Estimates from a network trained on simulations for materials that may not exist (not calculations):

| Crystal | Space group | Functional | Remark | Result |
|---|---|---|---|---|
| zirconium carbide | F-43m, no. 216 | ML-r2SCAN | - | static dielectric constant ε0 21.6 |
| Se0.59Te0.37Sb0.04 glass | - | ML-r²SCAN+rVV10 | a learned potential made the glass | ρ 5.02 g/cc |